# Approximate values from a learned model for possibly hypothetical materials

* FeSbO3 (Pnma, #62): ML-r²SCAN+U shifted to the HSE06 gap coefficient of direct absorption for 589 nm light 0.2 per μm
* Sr2CaSn2 (P4/mbm, #127): ML-r²SCAN stiffness coefficient c33 57 GPa
* RbBaYSi3O9 (P-1, #2): ML-HSE predicted direct gap Eg^dir 6.53 eV
* ThGeSe (I4/mmm, #139): ML-r²SCAN minimum plasma energy ħω_p 0.92 eV
* PaON (P2_1/c, #14): ML-r²SCAN birefringence 0.184
* rubidium bromide (Pm-3m, #221): ML-r²SCAN and r²SCAN+rVV10 optical polarizability 6.18 Å³ per formula unit
* WRh2 (Immm): ML-r²SCAN lowest plasmon energy ħω_pl 10.7 eV
* CsYCu2O4 (P4/mmm, #123): ML-r²SCAN shifted to the HSE06 gap refractive index n in the crystallographic c direction at λ = 589 nm 1.93